- ZnS(110) covered by PtBi₂: ML-DFT-r2SCAN interface energy 0.87 J/m2
- film of Ru(0001) on CaF₂(110): ML-r2SCAN+rVV10 with HSE06 band edges electron barrier height 4.32 eV
- Ge₁₂O₂₃(O₂) in Cm: ML-DFT-r2SCAN G 88 GPa
- a-Sc₂O₃-CaO (molar ratio 90.5:9.5): ML-r2SCAN with HSE06's shift (remark: a learned potential made the glass; this method failed a lab check) predicted Tauc gap 5.37 eV
- Rb₂S₃(110) on SiO₂(100) (P4₁2₁2), lattice match 4: ML-r2SCAN+rVV10 (remark: this method failed a lab check) work of separation (WoS) 1.28 J/m2
- bilayer CuI2: ML-r2SCAN+rVV10 (remark: this method failed a lab check) reversible work of separation per unit interface area 0.241 J/m2
- Sn₁₀GeP₂O₂₄ in Cm: ML-DFT-r2SCAN compression modulus 120 GPa
- Zn₀.₁₂₅Cd₀.₅Mg₀.₃₇₅S₀.₄₃₇₅Se₀.₅₆₂₅/In₀.₆₈₇₅Al₀.₃₁₂₅As grown on In₀.₅₆₂₅Al₀.₄₃₇₅As(110): ML-HSE06 with spin–orbit coupling (remark: this method failed a lab check) band offset VBM(Zn₀.₁₂₅Cd₀.₅Mg₀.₃₇₅S₀.₄₃₇₅Se₀.₅₆₂₅) − VBM(In₀.₆₈₇₅Al₀.₃₁₂₅As) -1.33 eV
- amorphous Ni44Mo21Si24C11: ML-DFT-r2SCAN (remark: a learned potential made the glass) energy of formation from the elements -0.12 eV atom⁻¹
- BeZn₄Te₄S(010) surface in Imm2, from the bulk band edges: ML-DFT-r2SCAN IP 5.36 eV
- crystalline Cu3WN4 on amorphous HfO2: ML-DFT-r2SCAN (remark: a learned potential made the glass) unrelaxed work of adhesion 1.84 J/m2
- interface between Sr₀.₆Hf₀.₄O₂ and SiGe: ML-r2SCAN with hybrid band edges (remark: a learned potential made the glass; this method failed a lab check) electron injection barrier 2.02 eV
- Sb(BO₃)(TeO₃) in P2₁: ML-DFT-HSE06 predicted energy gap 4.64 eV
- SrAs₂ in Pc, As-site C (C_As): ML-DFT-HSE06 (remark: further charges may be stable) transition level ε(0/-1) measured from the VBM 0.51 eV
- LuCrWO₆ in Pna2₁: ML-r2SCAN+U (remark: without LO-TO splitting) top zone-centre optical mode 872 cm^-1
- Pt(100)/CuInO₂(011̄2) stack: ML-r2SCAN+rVV10 with HSE06 band edges (remark: this method failed a lab check) electron barrier height 0.69 eV